Surrogate-model predictions:

ML-r2SCAN+U run on Y2TaFe2SbO12 [P21/c, #14] finished: electron band mass = 3.4 mₑ
ML-r2SCAN+rVV10 run on C8H16N2O2S2 [P21/c, #14] finished: electron band mass = 4.1 mₑ
ML-r2SCAN+rVV10 run on CuI2·2H2O [Pmna, #53] finished: electron band mass = 10.0 mₑ
ML-r2SCAN+rVV10 run on Rb5Np2SbS6O3 [P21/m] finished: electron band mass = 15.6 mₑ
ML-r2SCAN+rVV10 run on K4WS4 [P42/nmc, #137] finished: electron band mass = 4.3 mₑ
ML-r2SCAN+U+rVV10 run on Fe2SnI6Cl2 [P-3, #147] finished: electron band mass = 6.4 mₑ
ML-r2SCAN+rVV10 run on NaPaSe2Te [P4/mmm, #123] finished: electron band mass = 4.5 mₑ
ML-r2SCAN run on BaLiLaPH3 [C2, #5] finished: electron band mass = 0.63 mₑ
ML-r2SCAN run on K7BaTm2B15O30 [R32] finished: electron band mass = 0.63 mₑ
ML-r2SCAN run on LiPbGaF6 [P-31c, #163] finished: electron band mass = 0.80 mₑ
ML-r2SCAN run on Na4Nb2Ge4Pb2O17 [P21/c, #14] finished: electron band mass = 2.05 mₑ
ML-r2SCAN+U run on MnPuF6 [Fm-3m, #225] finished: electron band mass = 12.4 mₑ
ML-r2SCAN+rVV10 run on C12H30I4As2 [C2/m, #12] finished: electron band mass = 1.33 mₑ
ML-r2SCAN run on KCoH2F4 [I4/mcm, #140] finished: electron band mass = 17.0 mₑ
ML-r2SCAN run on BaAmVO5 [C2/m, #12] finished: electron band mass = 13.0 mₑ
ML-r2SCAN+rVV10 run on Li2TlAuBr8 [R3, #146] finished: electron band mass = 2.28 mₑ
ML-r2SCAN run on Na3SnCr3S8 [R-3m, #166] finished: electron band mass = 0.67 mₑ
ML-r2SCAN run on RbTl2HgPdF7 [P4/mbm] finished: electron band mass = 1.52 mₑ
ML-r2SCAN+rVV10 run on Cs2CeAg2S4 [C2/m, #12] finished: electron band mass = 29 mₑ
ML-r2SCAN+rVV10 run on KCdSbTe3 [P312, #149] finished: electron band mass = 0.28 mₑ
ML-r2SCAN run on Mg8Cd3BeS12 [P1, #1] finished: electron band mass = 0.277 mₑ
ML-r2SCAN run on MgTiO3 [R-3c, #167] finished: electron band mass = 1.42 mₑ
ML-r2SCAN run on AlSiPO5 [F222, #22] finished: electron band mass = 0.80 mₑ
ML-r2SCAN+rVV10 run on Fr2AuCl5 [I4mm, #107] finished: electron band mass = 3.8 mₑ
ML-r2SCAN+rVV10 run on Tl2BaSnTe4 [I-43m, #217] finished: electron band mass = 0.43 mₑ
ML-r2SCAN+rVV10 run on KLiTl4I6 [P1] finished: electron band mass = 0.63 mₑ
ML-r2SCAN+rVV10 run on LiMg4Zn2AlO8 [I4/mmm] finished: electron band mass = 0.38 mₑ
ML-r2SCAN run on Rb3ScSi2Se7 [C2/m] finished: electron band mass = 1.64 mₑ
ML-r2SCAN+rVV10 run on NaSmSnS4 [P21, #4] finished: electron band mass = 0.90 mₑ
ML-r2SCAN+rVV10 run on Mg3Al2SBr10 [P3m1, #156] finished: electron band mass = 0.38 mₑ
ML-r2SCAN run on Ca3AuTi2Pt3O14F [P-1, #2] finished: electron band mass = 2.77 mₑ
ML-r2SCAN+U+rVV10 run on Co(PF6)2 [P-1, #2] finished: electron band mass = 48 mₑ